Estimated by a model fitted to DFT

compound	symmetry	system	functional	result
SiC	P63mc	vacancy-assisted Fe on C sites (with V_C), q = +1, 4H	ML-r2SCAN	migration barrier 4.92 eV
wurtzite AlN	-	mobile interstitial As, q = +3	surrogate HSE06	diffusion barrier 1.68 eV